Surrogate-model predictions

| compound | symmetry | system | method | remark | result |
|---|---|---|---|---|---|
| monoclinic HfO2 | P2_1/c, No. 14 | N_i migration, 3- charge state | ML-estimated DFT (r2SCAN) | - | migration barrier 2.33 eV |
| HfZrO4 | Pc, No. 7 | complex of a P dopant on a Zr site and a Sc dopant on a Hf site, compositionally ordered alloy | ML-hybrid DFT (HSE06) | shallow levels aren't counted | (2-/4-) transition level below the conduction band 0.5 eV |
| monoclinic ZrO2 | P2_1/c, No. 14 | complex of a Zr vacancy and Fe at an interstitial site | ML-estimated hybrid DFT (HSE06) | - | complex binding energy for V_Zr′′ + Fe_i^{•} -> (V_Zr-Fe_i)′ (energy cost of separating the pair) 4.6 eV |
| bixbyite In2O3 | - | complex of a Fe dopant on an In site and an In vacancy | ML-predicted hybrid DFT (HSE06) | shallow levels aren't counted | (1+/0) donor level above the valence band 0.94 eV |
| AlN | - | complex of a Mn dopant on an Al site and C at an interstitial site | ML-estimated hybrid DFT (HSE06) | shallow levels aren't counted | (1+/0) donor level above the valence band 2.11 eV |
| InGaZnO4 | P2/m, No. 10 | complex of an Al dopant on a Zn site and a P dopant on an O site, compositionally ordered alloy | ML-estimated hybrid DFT (HSE06) | - | complex binding energy for Al_Zn^{•} + P_O^{•••} -> (Al_Zn-P_O)^{••••} (energy cost of separating the pair) -1.22 eV |
| hexagonal La2O3 | - | complex of an As dopant on a La site and a Mo dopant on a La site | surrogate hybrid DFT (HSE06) | shallow levels aren't counted | (2+/1+) double donor level above the valence band 2.52 eV |
| GaN | - | complex of a F dopant on a N site and a S dopant on a N site | ML-predicted hybrid DFT (HSE06) | - | complex binding energy for neutral pair from neutral constituents (energy cost of separating the pair) 0.69 eV |
| diamond cubic Si | Fd-3m | Ca on Si's site next to Sb on Si's site | ML-estimated hybrid DFT (HSE06) | shallow levels aren't counted | (0/1-) acceptor level above the valence band 0.54 eV |
| 3C-SiC | - | complex of an I dopant on a Si site and Mn at an interstitial site | ML-predicted hybrid DFT (HSE06) | - | complex binding energy for I_Si^{••} + Mn_i^{••} -> (I_Si-Mn_i)^{••••} (energy cost of separating the pair) -1.23 eV |
| sinoite (Si2N2O) | - | complex of a Ge dopant on a Si site and vanadium at an interstitial site | surrogate hybrid DFT (HSE06) | - | complex binding energy for Ge_Si^{×} + vanadium_i′ -> (Ge_Si-vanadium_i)′ (energy cost of separating the pair) 2.2 eV |
| low quartz (SiO2) | - | complex of a Hf dopant on a Si site and N at an interstitial site | ML-estimated hybrid DFT (HSE06) | shallow levels aren't counted | (2+/1+) double donor level above the valence band 0.78 eV |
| α-Al2O3 | R-3c | Zr on Al's site next to interstitial Mn | surrogate hybrid DFT (HSE06) | shallow levels aren't counted | (2+/1+) double donor level above the valence band 4.61 eV |
| ZnO | - | complex of a Na dopant on a Zn site and a Na dopant on a Zn site | estimated hybrid DFT (HSE06) | - | complex binding energy for Na_Zn′ + Na_Zn′ -> (Na_Zn-Na_Zn)′′ (energy cost of separating the pair) -0.56 eV |
| β-Si3N4 | P63/m | Zr on Si's site next to interstitial Be | ML-estimated hybrid DFT (HSE06) | shallow levels aren't counted | (1-/2-) double acceptor level above the valence band 4.93 eV |
| ZnSe | - | C_i migration, 1- charge state | surrogate DFT (r2SCAN) | - | migration barrier 0.88 eV |